# ML estimates for possibly hypothetical materials (not calculations)

Crystal; Symmetry; Case; Functional; Remark; Result
KGdS2; R-3m; H interstitial (H_{i}), in the growth regime where the defect forms most readily; ML-r²SCAN+rVV10 with HSE06 band edges; further charges may be stable; formation energy with Fermi level in mid gap 1.66 eV
TiV2O7; C2/c; O vacancy, in the growth that favours it most; ML-r²SCAN with HSE06 band edges; further charges may be stable; formation energy with Fermi level in mid gap -0.92 eV
Li2SO3; P21/c; substitutional Cl impurity at the O site (Cl_{O}), in the growth regime where the defect forms most readily; ML-r²SCAN with HSE06 band edges; further charges may be stable; formation energy with Fermi level in mid gap 2.37 eV
KSr2NbO5; Immm; vacancy on the O sublattice (V_{O}), in the growth regime where the defect forms most readily; ML-r²SCAN with HSE06 band edges; further charges may be stable; formation energy with Fermi level in mid gap -1.08 eV
HfS2; P-3m1; substitutional Co impurity at the S site (Co_{S}), in the growth regime where the defect forms most readily; ML-r²SCAN+rVV10 with HSE06 band edges; further charges may be stable; formation energy with Fermi level in mid gap 2.20 eV
Te; P3121; H interstitial (H_{i}), in the growth regime where the defect forms most readily; ML-r²SCAN+rVV10 with HSE06 band edges; further charges may be stable; formation energy with Fermi level in mid gap 1.69 eV
GaAsSe; R-3m; interstitial H; an ML model of the study of a defect (r²SCAN+rVV10, against HSE06's band edges); further charges may be stable; defect's formation energy in mid-gap, under the growth that favours it 1.33 eV
SrSiO3; C2/c; vacancy on the Sr sublattice (V_{Sr}), in the growth regime where the defect forms most readily; ML-r²SCAN with HSE06 band edges; further charges may be stable; formation energy with Fermi level in mid gap 1.89 eV
Cr2Bi4Mo3IrO21; P1; Mg on Ir's site, in the growth that favours it most; ML-r²SCAN with HSE06 band edges; further charges may be stable; formation energy with Fermi level in mid gap 0.86 eV
HfF4; P21/c; O on F's site, in the growth that favours it most; ML-r²SCAN with HSE06 band edges; further charges may be stable; formation energy with Fermi level in mid gap 1.08 eV
MgNb2O6; Pbcn; substitutional Gd impurity at the Mg site (Gd_{Mg}), in the growth regime where the defect forms most readily; ML-r²SCAN with HSE06 band edges; further charges may be stable; formation energy with Fermi level in mid gap -0.88 eV
Sc4Hf3O12; R3; Cu interstitial (Cu_{i}); an ML model of the study of a defect (r²SCAN, against HSE06's band edges); further charges may be stable; defect's formation energy in mid-gap, under the growth that favours it 2.78 eV
MoSeS; P-3m1; substitutional Mg impurity at the S site (Mg_{S}); an ML model of the study of a defect (r²SCAN+rVV10, against HSE06's band edges); further charges may be stable; defect's formation energy in mid-gap, under the growth that favours it 2.58 eV
Li2InIrS4; R-3m; Li-on-In antisite (Li_{In}), in the growth regime where the defect forms most readily; ML-r²SCAN with HSE06 band edges; further charges may be stable; formation energy with Fermi level in mid gap -0.04 eV
NaSmO2; R-3m; O self-interstitial (O_{i}), in the growth regime where the defect forms most readily; ML-r²SCAN+rVV10 with HSE06 band edges; further charges may be stable; formation energy with Fermi level in mid gap 1.76 eV
ferroelectric orthorhombic ZrO2; -; substitutional N impurity at the O site (N_{O}); an ML model of the study of a defect (r²SCAN, against HSE06's band edges); further charges may be stable; defect's formation energy in mid-gap, under the growth that favours it 1.59 eV
Be2Si2AsP3; C2; Li interstitial (Li_{i}); an ML model of the study of a defect (r²SCAN, against HSE06's band edges); further charges may be stable; defect's formation energy in mid-gap, under the growth that favours it 0.90 eV
LaBiO3; Pnma; La self-interstitial (La_{i}), in the growth regime where the defect forms most readily; ML-r²SCAN with HSE06 band edges; further charges may be stable; formation energy with Fermi level in mid gap 5.02 eV
CrPaGe2O8; I-4m2; Ge-on-Pa antisite (Ge_{Pa}), in the growth regime where the defect forms most readily; ML-r²SCAN with HSE06 band edges; further charges may be stable; formation energy with Fermi level in mid gap 2.31 eV
Ba2Ca3Sn2P2S5; P1; S on Ba's site, in the growth that favours it most; ML-r²SCAN+rVV10 with HSE06 band edges; further charges may be stable; formation energy with Fermi level in mid gap 2.22 eV
Zn3InGaO6; R3m; substitutional Cl impurity at the O site (Cl_{O}), in the growth regime where the defect forms most readily; ML-r²SCAN with HSE06 band edges; further charges may be stable; formation energy with Fermi level in mid gap -0.14 eV
BiRh(SeO3)3; P212121; Rh on Se's site, in the growth that favours it most; ML-r²SCAN with HSE06 band edges; further charges may be stable; formation energy with Fermi level in mid gap 2.01 eV
Li2Ga2SeS3; C2221; S-on-Se antisite (S_{Se}), in the growth regime where the defect forms most readily; ML-r²SCAN with HSE06 band edges; further charges may be stable; formation energy with Fermi level in mid gap -0.06 eV
NaCuS; P213; N on S's site, in the growth that favours it most; ML-r²SCAN+rVV10 with HSE06 band edges; further charges may be stable; formation energy with Fermi level in mid gap 3.18 eV